Estimates from a network trained on simulations for real and hypothetical materials (not calculations)

ML-r2SCAN+rVV10 predicts that a (0 0 1)-oriented monoclinic LiSmThTe3Se surface (No. 12) has a surface energy of 0.37 J/m2. ML-r²SCAN gives a (1 0 0)-oriented monoclinic Sc3S4 surface (No. 12) a surface energy of 0.80 J/m2. ML-r²SCAN gives a (0 0 1)-oriented tetragonal Cu4AlS4 surface (No. 121) a surface energy of 0.48 J/m2. ML-r2SCAN+rVV10 predicts that a (01-13)-oriented trigonal NaPrSnSe3 surface (No. 156) has a surface energy of 0.51 J/m2. ML-r2SCAN+rVV10 gives a (1 0 0)-oriented monoclinic Ge40H26K2O8 surface (No. 15) a surface energy of 0.27 J/m2. ML-r²SCAN gives a (0 0 1)-oriented tetragonal Ac3GeTe2 surface (No. 139) a surface energy of 0.42 J/m2. ML-r²SCAN gives a (0 0 1)-oriented monoclinic ScInS3 surface (No. 11) a surface energy of 0.15 J/m2. ML-r2SCAN+rVV10 gives the (11-1) surface of Ag2TeS2 (C2/m) a surface energy of 0.35 J/m2. ML-r²SCAN gives the (10-11) surface of Na5Au10Al16 (P63/m) a surface energy of 0.95 J/m2. ML-r2SCAN+rVV10 gives a (0 1 0)-oriented monoclinic Rb4As2S5 surface (No. 8) a surface energy of 0.31 J/m2. ML-r2SCAN+rVV10 gives a (0 0 1)-oriented orthorhombic SO2 surface (No. 19) a surface energy of 0.16 J/m2. ML-r²SCAN gives the (10-12) surface of RbNaLu2O4 (P63/mmc) a surface energy of 0.99 J/m2.